Surrogate-model predictions

crystal  symmetry  system  functional  migration barrier [eV]
GaAs  F-43m  Cd migration by the interstitial mechanism, zinc-blende, charge +2  ML-predicted r²SCAN  0.56
ZnTe  F-43m  Sr migration by the vacancy mechanism, zinc-blende, on Zn's site, paired with a vacancy of Zn, charge -2  ML-r²SCAN  1.68
indium sesquioxide  No. 206  diffusion of interstitial Cr, bixbyite, q = +1  ML-predicted r²SCAN  0.83
yttrium trifluoride  No. 62  diffusion of interstitial As, orthorhombic, q = +1  surrogate HSE06  1.05
nickel monosilicide  No. 62  v$_{Ni}$-mediated O$_{Ni}$ diffusion, orthorhombic  ML-r²SCAN  2.11
indium(III) phosphide  No. 216  diffusion of interstitial Sr, zinc-blende, q = +2  ML-predicted HSE06  1.38
germanium  No. 227  diffusion of interstitial Ta, diamond-cubic, q = 0  estimated r²SCAN  1.78
Y3Al5O12  Ia-3d  Re migration by the interstitial mechanism, garnet, charge 0  surrogate r²SCAN  1.06
tantalum mononitride  No. 187  v$_{N}$-mediated I$_{N}$ diffusion, WC-type  ML-r²SCAN  4.54
carbon  No. 227  diffusion of interstitial Fe, diamond-cubic, q = +2  estimated r²SCAN  2.24
hafnium orthosilicate  No. 141  diffusion of interstitial Cu, zircon-type, q = 0  ML-r²SCAN  0.16
yttrium(III) oxide  No. 206  diffusion of interstitial B, bixbyite, q = -1  estimated HSE06  1.88
BN  F-43m  Se migration by the vacancy mechanism, zinc-blende, on N's site, paired with a vacancy of N, charge +2  ML-predicted HSE06  7.13
Ir  Fm-3m  Ca migration by the vacancy mechanism, fcc, on Ir's site, paired with a vacancy of Ir  surrogate r²SCAN  2.57
tantalum monocarbide  No. 225  v$_{Ta}$-mediated Pt$_{Ta}$ diffusion, rock-salt  ML-r²SCAN  4.56
hafnium dioxide  No. 29  diffusion of interstitial N, polar orthorhombic, q = -1  ML-predicted HSE06  1.16
ZrO2  P21/c  Al migration by the vacancy mechanism, monoclinic, on Zr's site, paired with a vacancy of Zr, charge -5  estimated HSE06  2.26
LiTaO3  R3c  Hf migration by the interstitial mechanism, rhombohedral, charge +2  estimated HSE06  2
GaN  P63mc  Cd migration by the vacancy mechanism, wurtzite, on Ga's site, paired with a vacancy of Ga, charge -4  estimated r²SCAN  2.2
gallia  No. 12  diffusion of interstitial Au, β-phase, q = -1  ML-predicted HSE06  0.82
lanthanum(III) oxide  No. 164  diffusion of interstitial Bi, hexagonal, q = +3  surrogate HSE06  1.34
carborundum  No. 216  diffusion of interstitial Cd, 3C, q = +2  surrogate r²SCAN  1.94
beryllia  No. 186  diffusion of interstitial As, wurtzite, q = +1  estimated r²SCAN  1.18
Si  Fd-3m  Ru migration by the interstitial mechanism, diamond-cubic, charge +2  surrogate HSE06  1.29